Machine-learning estimates, not calculations

## AlSb (100) [F-43m]/OsSb2 (110) [Pnnm] interface
ML-predicted r2SCAN+rVV10 results
interfacial work of separation: 1.17 J m⁻²

## NbP (103) [I4_1md]/ZnS (0001)A [P6_3mc] interface
ML-predicted r2SCAN+rVV10 results
remark: this method failed a lab check: work of separation
interfacial work of separation: 0.98 J m⁻²

## Li (111) [Im-3m]/CaCN2 (11-20) [R-3m] interface
ML-predicted r2SCAN+rVV10 results
remark: this method failed a lab check: work of separation
interfacial work of separation: 0.9 J m⁻²

## Ta (110) [Im-3m]/Co2FeSi (100) [Fm-3m] interface
ML-predicted r2SCAN+rVV10 results
interfacial work of separation: 5.25 J m⁻²

## Ru (10-11) [P6_3/mmc]/NiGe (011) [Pnma] interface
ML-predicted r2SCAN+rVV10 results
interfacial work of separation: 3.58 J m⁻²

## FeSn (10-10) [P6/mmm]/SmRh (100) [Pm-3m] interface
ML-predicted r2SCAN+rVV10 results
interfacial work of separation: 3.45 J m⁻²

## P63mc Ru7B3(10-10) on I4/m Nb5Te4(110)
ML-predicted r2SCAN+rVV10 results
interfacial work of separation: 2.4 J m⁻²

## Mo2N (100) [I4_1/amd]/LaOCl (001) [P4/nmm] interface
ML-predicted r2SCAN+rVV10 results
remark: this method failed a lab check: work of separation
interfacial work of separation: 0.7 J m⁻²

## Pt2Si (100) [I4/mmm]/YZn (100) [Pm-3m] interface
ML-predicted r2SCAN+rVV10 results
interfacial work of separation: 3.74 J m⁻²

## Ir2Si (001) [Pnma]/DyH2 (111) [Fm-3m] interface
ML-predicted r2SCAN+rVV10 results
interfacial work of separation: 3.06 J m⁻²

## TbAs (100) [Fm-3m]/MgO (100) [Fm-3m] interface
ML-predicted r2SCAN+rVV10 results
remark: this method failed a lab check: work of separation
interfacial work of separation: 0.62 J m⁻²

## Fe2B (211) [I4/mcm]/Na (100) [Im-3m] interface
ML-predicted r2SCAN+rVV10 results
interfacial work of separation: 1.3 J m⁻²

## MoO2 (100) [P4_2/mnm]/InS (010) [Pnnm] interface
ML-predicted r2SCAN+rVV10 results
remark: this method failed a lab check: work of separation
interfacial work of separation: 0.22 J m⁻²

## I-42d CuAlTe2(110) on I-42d AgInSe2(110)
ML-predicted r2SCAN+rVV10 results
interfacial work of separation: 0.99 J m⁻²

## CuMnAs (001) [P4/nmm]/KF (100) [Fm-3m] interface
ML-predicted r2SCAN+rVV10 results
remark: this method failed a lab check: work of separation
interfacial work of separation: 0.46 J m⁻²

## P-6m2 NbN(10-11) on I4/mcm TlInTe2(110)
ML-predicted r2SCAN+rVV10 results
remark: this method failed a lab check: work of separation
interfacial work of separation: 2.24 J m⁻²

## GaAs (111)B [F-43m]/SrSi6N8 (010) [Imm2] interface
ML-predicted r2SCAN+rVV10 results
interfacial work of separation: 0.89 J m⁻²

## ZrS (001) [P4/nmm]/Sb (01-15) [R-3m] interface
ML-predicted r2SCAN+rVV10 results
interfacial work of separation: 0.58 J m⁻²

## ZrH2 (101) [I4/mmm]/SnO2 (101) [P4_2/mnm] interface
ML-predicted r2SCAN+rVV10 results
remark: this method failed a lab check: work of separation
interfacial work of separation: 3.31 J m⁻²

## Pm-3m TiIr3(111) on Imm2 Cu2GeTe3(121)
ML-predicted r2SCAN+rVV10 results
interfacial work of separation: 2.65 J m⁻²

## Fm-3m LaMg3(100) on Fm-3m CaSe(100)
ML-predicted r2SCAN+rVV10 results
remark: this method failed a lab check: work of separation
interfacial work of separation: 0.63 J m⁻²

## I4/mmm HfH2(101) on C2/m Y2Si2O7(110)
ML-predicted r2SCAN+rVV10 results
remark: this method failed a lab check: work of separation
interfacial work of separation: 0.93 J m⁻²

## Li(110) on Si-ended Ti3SiC2(0001) (312 MAX structure)
ML-predicted r2SCAN+rVV10 results
remark: this method has passed no lab check, and failed one on pairs that react
interfacial work of separation: 2.39 J m⁻²

## Ru5Si3 (010) [Pbam]/RuO2 (100) [P4_2/mnm] interface
ML-predicted r2SCAN+rVV10 results
interfacial work of separation: 3.1 J m⁻²

## Pm-3m HfIr3(100) on Pm-3m TbHg(100)
ML-predicted r2SCAN+rVV10 results
interfacial work of separation: 4.46 J m⁻²

## BaTiO3 (110) [P4mm]/AgScO2 (0001) [R-3m] interface
ML-predicted r2SCAN+rVV10 results
interfacial work of separation: 1.3 J m⁻²

## RuAl (110) [Pm-3m]/Pt3Si (110) [C2/m] interface
ML-predicted r2SCAN+rVV10 results
interfacial work of separation: 4.06 J m⁻²

## In (101) [I4/mmm]/K2O (111) [Fm-3m] interface
ML-predicted r2SCAN+rVV10 results
remark: this method failed a lab check: work of separation
interfacial work of separation: 0.4 J m⁻²

## YSi (111) [Cmcm]/ScAl3 (110) [Pm-3m] interface
ML-predicted r2SCAN+rVV10 results
interfacial work of separation: 1.93 J m⁻²

## Al (100) [Fm-3m]/Ag2BaSnS4 (100) [I222] interface
ML-predicted r2SCAN+rVV10 results
remark: this method failed a lab check: work of separation
interfacial work of separation: 0.91 J m⁻²

## Co2FeAl (111) [Fm-3m]/LuIr2 (111) [Fd-3m] interface
ML-predicted r2SCAN+rVV10 results
interfacial work of separation: 4.16 J m⁻²

## Ce (001) on a KBr (110) substrate
ML-predicted r2SCAN+rVV10 results
remark: this method failed a lab check: a work of adhesion's change between two substrates
interfacial work of separation: 0.46 J m⁻²